Machine-learning estimates, not calculations

BaMgF4(010) (Cmc2_1) deposited on TlBiS2(10-14) (R-3m) by ML-predicted r²SCAN+rVV10 => work of separation 0.51 J/m²
TiAl(101) (P4/mmm) deposited on Sn(100) (I4_1/amd) by ML-predicted r²SCAN+rVV10 => work of separation 2.2 J/m²
Ti(0001) deposited on LaB6(111) by ML-predicted r²SCAN+rVV10 (remark: this method has passed no lab check, and failed one on pairs that react) => work of separation 3.51 J/m²
Rh(111) (Fm-3m) deposited on Nb3Si2(100) (P4/mbm) by ML-predicted r²SCAN+rVV10 => work of separation 4.91 J/m²
C2/c Ta6S(100) on I41/amd Sn(101) by ML-predicted r²SCAN+rVV10 => work of separation 2.43 J/m²
CdS(11-20) (P6_3mc) deposited on RuIn3(001) (P4_2/mnm) by ML-predicted r²SCAN+rVV10 => work of separation 1.4 J/m²
Ca2PI(0001) (R-3m) deposited on Th2N2Te(102) (I4/mmm) by ML-predicted r²SCAN+rVV10 => work of separation 0.29 J/m²
R-3m B(11-20) on Pca21 HfO2(110) by ML-predicted r²SCAN+rVV10 => work of separation 2.47 J/m²
Au(001) deposited on BaWO4(001) by ML-predicted r²SCAN+rVV10 (remark: this method failed a lab check: a work of adhesion's change between two substrates) => work of separation 0.54 J/m²
Ni3C(10-14) (R-3c) deposited on Ir(110) (Fm-3m) by ML-predicted r²SCAN+rVV10 => work of separation 5.41 J/m²
P63/mmc Ti2InN(0001) on Pm-3m ZrRh3(100) by ML-predicted r²SCAN+rVV10 => work of separation 5.82 J/m²
AlAsO4(0001) (P3_121) deposited on WSe2(0001) (P6_3/mmc) by ML-predicted r²SCAN+rVV10 => work of separation 0.33 J/m²
Sr(10-11) (P6_3/mmc) deposited on AgScSe2(10-10) (P-3m1) by ML-predicted r²SCAN+rVV10 (remark: this method failed a lab check: work of separation) => work of separation 1.58 J/m²
Fm-3m Al(110) on P6/mmm YbSi2(11-20) by ML-predicted r²SCAN+rVV10 => work of separation 1.34 J/m²
P-3m1 TiSe2(0001) on P-3m1 Ta2C(01-11) by ML-predicted r²SCAN+rVV10 => work of separation 1.48 J/m²
C2/m CoGe(100) on R-3m PdCoO2(01-12) by ML-predicted r²SCAN+rVV10 => work of separation 1.93 J/m²
Cu3Al(100) (Pmmn) deposited on Th(100) (Fm-3m) by ML-predicted r²SCAN+rVV10 => work of separation 2.71 J/m²
LaGaO3(110) (Pnma) deposited on MgF2(101) (P4_2/mnm) by ML-predicted r²SCAN+rVV10 => work of separation 1.16 J/m²
Mo3B2(201) (P4/mbm) deposited on FeSi(110) (P2_13) by ML-predicted r²SCAN+rVV10 (remark: this method failed a lab check: work of separation) => work of separation 4.36 J/m²
Nb5Te4(110) (I4/m) deposited on Al(110) (Fm-3m) by ML-predicted r²SCAN+rVV10 => work of separation 0.84 J/m²
Tb(0001) (P6_3/mmc) deposited on WB(001) (I4_1/amd) by ML-predicted r²SCAN+rVV10 => work of separation 3.84 J/m²
Pnma SrHfO3(001) on Pnma CaSnO3(001) by ML-predicted r²SCAN+rVV10 => work of separation 3.32 J/m²
Nb(100) (Im-3m) deposited on FeBO3(10-14) (R-3c) by ML-predicted r²SCAN+rVV10 (remark: this method failed a lab check: work of separation) => work of separation 2.53 J/m²
LaCd(100) (Pm-3m) deposited on Si3Ge(110) (P-4m2) [diamond structure (100)] by ML-predicted r²SCAN+rVV10 (remark: this method failed a lab check: work of separation) => work of separation 3.17 J/m²
CrB4(101) (Pnnm) deposited on Cu2ZnSnS4(001) (I-4) by ML-predicted r²SCAN+rVV10 (remark: this method failed a lab check: work of separation) => work of separation 1.63 J/m²
P6422 TaSi2(0001) on Fm-3m Ag(110) by ML-predicted r²SCAN+rVV10 => work of separation 2.43 J/m²
SrSn(010) (Cmcm) deposited on CrB(111) (Cmcm) by ML-predicted r²SCAN+rVV10 => work of separation 1.43 J/m²
Li(110) (Im-3m) deposited on Ca(110) (Fm-3m) by ML-predicted r²SCAN+rVV10 => work of separation 1.01 J/m²
Ti6O(10-10) (P-31c) deposited on CoSi(100) (P2_13) by ML-predicted r²SCAN+rVV10 => work of separation 4.02 J/m²
P2/c GdTaO4(001) on Cm AlGa3N4(010) [wurtzite (11-20)] by ML-predicted r²SCAN+rVV10 => work of separation 2.52 J/m²
TiSi(210) (Pnma) deposited on PdCoO2(0001) (R-3m) by ML-predicted r²SCAN+rVV10 => work of separation 4.79 J/m²
Hf(0001) deposited on Ti5Si3(10−10) by ML-predicted r²SCAN+rVV10 (remark: this method has passed no lab check, and failed one on pairs that react) => work of separation 4.02 J/m²